# Predictions of a model fitted to DFT for possibly hypothetical materials (not first-principles results)

formula  symmetry  system  theory  remark  result
BeH₂In₂La₂O₁₀Sr₂  P2₁/c, #14  -  ML-r2SCAN  -  CBM effective mass 0.50 m_e
In0.125Al0.0625Ga0.8125Sb/GaAs0.0625Sb0.9375 on GaSb(110)  -  -  ML-HSE06 + spin-orbit coupling  this method failed a lab check  CBO (GaAs₀.₀₆₂₅Sb₀.₉₃₇₅ relative to In₀.₁₂₅Al₀.₀₆₂₅Ga₀.₈₁₂₅Sb) -0.14 eV
Na2Cu2TeS6  C2/m  -  ML-HSE06  -  estimated band gap E_g 0.96 eV
Al₄AuLi₃Te₈  P4̄, #81  Te vacancy  ML-DD-RSH-CAM  further charges may be stable  (+/0) level relative to the valence band maximum 0.95 eV
AlPSi  R3m, #160  -  ML-r2SCAN  -  optical dielectric constant 9.1
TlMgCl3  Pnma  -  ML-HSE06  -  estimated band gap E_g 4.54 eV
crystalline MoNbN₂ gate on ZrO₂  -  -  ML-r2SCAN  a learned potential made the glass; this method failed a lab check  effective workfunction Φ_eff 3.71 eV
a-Hf₀.₅₅Al₀.₂₇Si₀.₁₈O₁.₇₃N₀.₀₉  -  -  ML-r²SCAN+rVV10  a learned potential made the glass  energy of formation ΔE_f -3.34 eV per atom
a-Ta₂O₅-La₂O₃-HfO₂ (molar ratio 36.8:34.2:29.1)  -  -  ML-r²SCAN+rVV10  a learned potential made the glass  Young's modulus 93 GPa
amorphous C60Zr27Al13 oxide  -  -  ML-r²SCAN+rVV10  a learned potential made the glass  mass density (ρ) 3.55 g/cm³
ML SnS supported on NiSi₂(110)  -  -  ML-r²SCAN+rVV10  -  W_ad (unrelaxed) 0.62 J/m2
Mg₃Ni₃O₈Pd  R3̄m, #166  -  ML-r²SCAN+U  -  ΔH_f -1.84 eV per atom
monolayer PtS2 on Sn(101)  -  -  ML-r²SCAN+rVV10 with HSE06 band edges  this method failed a lab check  φ_Bn 0.78 eV
CsInP2O7  P21/c  -  ML-r2SCAN  -  CBM effective mass 0.52 m_e
Fe₉Zn₂Zr (1 0 0)  Pnma, #62  -  ML-r2SCAN  -  workfunction 4.15 eV
BSc₂Te  P6₃/mmc, #194  -  ML-r²SCAN+rVV10  -  bulk modulus B_0 90 GPa
AcO₄Ta  Pnnm, #58  -  ML-r2SCAN  without LO-TO splitting  maximum zone-center phonon frequency (no LO-TO splitting) 853 cm-1
Mg2ZnS3  Cc  Fe on Mg's site  ML-r²SCAN with HSE06 band edges  further charges may be stable  (0/-) level relative to the valence band maximum 3.75 eV
Ge/Si0.5Ge0.5 on ZnS0.1875Se0.8125(001)  -  -  ML-HSE06 + spin-orbit coupling  this method failed a lab check  VBO (Ge relative to Si₀.₅Ge₀.₅) 0.44 eV
rock salt-structured KCl(110)–NiAl(110) interface  -  -  ML-r²SCAN+rVV10  this method failed a lab check  separation work 0.33 J/m2
C₂₄H₂₈Co₂  P1̄, #2  -  ML-DD-RSH-CAM  -  estimated band gap E_g 4.24 eV
NiSe₆SnY₂ (0 0 1)  P2₁/c, #14  from the bulk band edges  ML-HSE06  -  valence band maximum below the vacuum level 6.03 eV
B₂FeLi₂MnO₆ (1 0 1)  Cc, #9  -  ML-r²SCAN+U  -  surface energy 0.72 J/m2
Ba2LuO5  P2  -  ML-r2SCAN  -  estimated band gap E_g 0.42 eV